# Approximate values from a learned model (not first-principles results)

When In0.4375Al0.3125Ga0.25P/In0.5Al0.3125Ga0.1875P on GaAs(001) is calculated with ML-HSE06 + spin-orbit coupling (remark: this method failed a lab check), the VBO (first layer − the second layer) is 0.00 eV.
When amorphous InSi (atomic ratio In:Si = 36:64) is calculated with ML-r2SCAN+rVV10 (remark: a learned potential made the glass), the Young modulus is 74 GPa.
We ran ML-r2SCAN on NiPt in P2, monoclinic and found that its plasma frequency is 4.61 eV.
When BaLa2ZnSe5 in I4/mcm is calculated with ML-HSE06+D3, the estimated bandgap is 1.68 eV.
We ran ML-LDA on NbIr5Sn2 in I4/mmm and found that its B0 is 232 GPa.
We ran ML-r2SCAN on Cr₃Al₂Si₄ in R3, rhombohedral and found that its B0 is 162 GPa.
When Nb₄N₅/CdZnTe₂(110) is calculated with ML-r2SCAN, the areal energy density of the interface is 1.49 J/m².
We ran ML-r2SCAN on a (1 2 1) slab of AuMo₃ in Immm, orthorhombic and found that its work function Φ is 4.51 eV.